ML estimates for real and hypothetical materials:

We ran ML-r²SCAN+rVV10 on the (001) surface of LiCd2ScSe4 [I-42m] (from the bulk band edges) and found that its E_vac − E_VBM is 6.29 eV.